# Approximate values from a learned model for known or invented materials (not simulated directly)

Within ML-DFT (r2SCAN), scandium titanium nitride (Sc₃Ti₃N₅) (Cm, No. 8) is found to have a phonon free energy F_ph(200 K) of 65.4 meV atom⁻¹.
alpha-Li₆UO₆ was studied in ML-DFT (r2SCAN), where its phonon free energy F_ph(200 K) equals 64.0 meV atom⁻¹.
Sc₂SiO₅ (Cmcm, No. 63) was studied in ML-DFT (r2SCAN), where its phonon free energy F_ph(200 K) equals 75.3 meV atom⁻¹.
Within ML-DFT (r2SCAN), Be₃Al₂SiS₈ (P4̄, No. 81) is found to have a phonon free energy F_ph(200 K) of 53.0 meV atom⁻¹.
Within ML-r2SCAN+rVV10, Pb6MoO6(TlO3)2 (Cmcm) is found to have a phonon free energy F_ph(200 K) of 21.1 meV atom⁻¹.
Within ML-r2SCAN+U, NaSrMn2(HPO4)2(PO4) (C2/c) is found to have a phonon free energy F_ph(200 K) of 93.6 meV atom⁻¹.
ordered Ba₀.₅Ca₀.₅AgSeF (P4mm, No. 99) was studied in ML-DFT (r2SCAN), where its phonon free energy F_ph(200 K) equals -5.0 meV atom⁻¹.
Within ML-r2SCAN+rVV10, RbBaEuAs₂PS₇ (P2₁/c, No. 14) is found to have a phonon free energy F_ph(200 K) of 8.9 meV atom⁻¹.
Cu₃Zn(OH)₆Br₂ (R3̄m, No. 166) was studied in ML-DFT (r2SCAN), where its phonon free energy F_ph(200 K) equals 128.5 meV atom⁻¹.
LaAsTe (Pnma, No. 62) was studied in ML-r2SCAN+rVV10, where its phonon free energy F_ph(200 K) equals -9.7 meV atom⁻¹.
RbTaNb2O8 (C2/c) was studied in ML-DFT (r2SCAN), where its phonon free energy F_ph(200 K) equals 53.5 meV atom⁻¹.
Within ML-r2SCAN+U, K₂FeSi₃O₉ (P1̄, No. 2) is found to have a phonon free energy F_ph(200 K) of 72.0 meV atom⁻¹.
Within ML-DFT (r2SCAN), terbium magnesium titanium oxide (Tb₂MgTiO₆) (P2₁/c, No. 14) is found to have a phonon free energy F_ph(200 K) of 55.4 meV atom⁻¹.
Ca2Y8MoO17 (C2/c) was studied in ML-DFT (r2SCAN), where its phonon free energy F_ph(200 K) equals 50.1 meV atom⁻¹.
B2 ScPd was studied in ML-DFT (r2SCAN), where its phonon free energy F_ph(200 K) equals -7.4 meV atom⁻¹.
lanthanum zirconium titanium oxide (La₂Zr₁₂Ti₃O₃₃) (P1̄, No. 2) was studied in ML-r2SCAN+rVV10, where its phonon free energy F_ph(200 K) equals 59.0 meV atom⁻¹.